As17Se50Te33 glass by ML-r²SCAN+D3 (remark: a learned potential made the glass) → per-atom formation energy 0.06 eV atom⁻¹
Al12Co18Fe3Mo6V(11-20) slab in R3m by ML-DFT (r2SCAN) → work function Φ 4.76 eV
As29Ga26La2 in R3 by ML-G0W0 with spin-orbit coupling → predicted Eg 0.54 eV
Ba3GeS9Si2 in Cmm2 by ML-r²SCAN+rVV10 → CBM effective mass 1.15 m0